Rough figures, taken from calculations and perturbed at random

{"compound": "α-Al2O3", "space_group": "R-3c", "system": "Ca on Al's site next to Ti on Al's site", "method": "approximate HSE06", "binding energy for Ca_Al(-1) + Ti_Al(0) → Ca_Al–Ti_Al(-1) [eV]": 0.06}
{"compound": "β-Si3N4", "system": "Hf_Si substitution beside boron substituting for silicon", "method": "approximate HSE06", "remark": "some electrons of B_Si–Hf_Si(-3) may be the host's own; some electrons of Hf_Si(-2) may be the host's own", "binding energy of the pair in charge state -3 [eV]": -0.12}
{"compound": "monoclinic HfO2", "space_group": "P21/c", "system": "C on O's site next to C on O's site", "method": "approximate HSE06", "remark": "a level of C_O–C_O may be missing", "pair binding energy at total charge -1 [eV]": 4.05}
{"compound": "wurtzite AlN", "space_group": "P63mc", "system": "nearest-neighbour pair of the Li_Al substitutional defect and the Mg_Al substitutional defect", "method": "approximate HSE06", "energy lowering upon pairing, Li_Al(-1) + Mg_Al(-1) → Li_Al–Mg_Al(-2) [eV]": -0.28}
{"compound": "hexagonal La2O3", "system": "Hf_La-Sr_La pair", "method": "approximate HSE06", "remark": "a level of Hf_La(0) may be missing", "neutral binding energy [eV]": 4.63}
{"compound": "α-quartz SiO2", "system": "nearest-neighbor pair of Ge in place of one Si atom and C replacing an O atom", "method": "approximate HSE06", "remark": "C_O–Ge_Si can rearrange into a lower defect", "binding energy, neutral complex from neutral partners [eV]": 0.52}
{"compound": "4H-SiC", "system": "S occupying one C site as a nearest neighbour of the P-on-C substitution", "method": "approximate HSE06", "binding energy of the +2 complex [eV]": -0.12}
{"compound": "HfZrO4", "space_group": "Pc", "system": "La on Zr's site next to W on Hf's site, an ordered alloy", "method": "approximate HSE06", "binding energy (positive if they attract) (La_Zr(-1) + W_Hf(-1) → La_Zr–W_Hf(-2)) [eV]": 0.02}
{"compound": "diamond cubic Si", "space_group": "Fd-3m", "system": "Al on Si's site next to Ga on Si's site", "method": "approximate HSE06", "charge-conserving binding energy for Al_Si(-1) + Ga_Si(-1) → Al_Si–Ga_Si(-2) [eV]": -0.6}
{"compound": "InGaZnO4", "space_group": "P2/m", "system": "Sn on In's site next to W on In's site, an ordered alloy", "method": "approximate HSE06", "remark": "Sn_In–W_In(+4) may not be converged; W_In(+3) may not be converged", "binding energy (positive if they attract) (Sn_In(+1) + W_In(+3) → Sn_In–W_In(+4)) [eV]": -0.7}
{"compound": "β-Ga2O3", "space_group": "C2/m", "system": "complex of a single Be atom replacing Ga and the H_i defect at nearest-neighbour separation", "method": "approximate HSE06", "defect-pair binding energy for Be_Ga(0) + H_i(+1) → Be_Ga–H_i(+1) [eV]": 0.51}
{"compound": "wurtzite GaN", "space_group": "P63mc", "system": "S-on-N substitution paired with S at a site normally held by N at nearest-neighbour distance", "method": "approximate HSE06", "charge-conserving binding energy for S_N(+1) + S_N(+1) → S_N–S_N(+2) [eV]": -0.45}
{"compound": "C-type Y2O3", "system": "vacancy on the Y site beside N substituting for O", "method": "approximate HSE06", "energy released by the reaction N_O(0) + v_Y(0) → N_O–v_Y(0) [eV]": 4.25}
{"compound": "monoclinic ZrO2", "system": "complex of the O vacancy and a single Ta atom replacing Zr at nearest-neighbour separation", "method": "approximate HSE06", "binding energy of the pair in charge state -1 [eV]": 0.65}
{"compound": "bixbyite In2O3", "system": "single N atom replacing O and substitutional Zn on the In site on neighbouring sites", "method": "approximate HSE06", "reaction energy gain for N_O(0) + Zn_In(-1) → N_O–Zn_In(-1) [eV]": 0.48}
{"compound": "zinc-blende GaP", "system": "single Mg atom replacing Ga adjacent to substitutional Te on the P site", "method": "approximate HSE06", "neutral complex dissociation energy [eV]": 3.2}